Estimates from a network trained on simulations.

* calcium orthosilicate (Ca₂SiO₄) (space group Pnma): ML-r2SCAN mean lattice thermal conductivity with one isotope of each element at 300 K by the Boltzmann equation in r2SCAN 7.4 W/(m K)
* PtZrO₄ (space group P2₁2₁2₁), at 300 kelvin: ML-r2SCAN isotopically pure lattice thermal conductivity 10.8 W/(m K)
* PbSb2O6 (space group P-31m), at 300 K: ML-r2SCAN isotopically pure lattice thermal conductivity 5.6 W/(m K)
* MgCd₇O₈ (space group P4̄m2): ML-r2SCAN mean lattice thermal conductivity with one isotope of each element at 300 K by the Boltzmann equation in r2SCAN 8.2 W/(m K)
* Ca₃LaN₃ (space group P6₃/mmc), at 300 kelvin: ML-r2SCAN isotopically pure lattice thermal conductivity 3.3 W/(m K)
* Mg8Te3Mo6S11 (space group I222), at 300 K: ML-r2SCAN isotopically pure lattice thermal conductivity 4.9 W/(m K)
* C₁₀H₁₂S₃ (space group C2/m), at 300 kelvin: ML-r2SCAN+rVV10 isotopically pure lattice thermal conductivity 1.71 W/(m K)
* Na₃Sr₃InP₄ (space group Ima2), at 300 kelvin: ML-r2SCAN isotopically pure lattice thermal conductivity 1.22 W/(m K)